crystal, space group, functional, mean interband ε2 from 800 to 2500 nm
Ba2NiPt3Ga4, P-4m2, ML-r²SCAN, 38
Cr3In3Ru4V18Y2, "C2, No. 5", ML-r²SCAN, 52
AgMg4Y3, "P4/mmm, No. 123", ML-r²SCAN, 36
Y2AgZn7, P-4m2, ML-r²SCAN, 32
Zr2Nb3Fe5B4C2, Fmmm, ML-r²SCAN, 41
Gd2Co17, R-3m, ML-r²SCAN, 50
HfTh3Sn2O4, Imm2, ML-r²SCAN, 8
Co4Ga5Ru3, "P4/mmm, No. 123", ML-r²SCAN, 36
MgNb3Ta3, "P2_1/m, No. 11", ML-r²SCAN, 61
Ir3La2Pd4, "Cmce, No. 64", ML-r²SCAN, 44
Co5HfZn4, "P4/mmm, No. 123", ML-r²SCAN, 37
AsBi3Mg2Pt4, "P4mm, No. 99", ML-r²SCAN, 41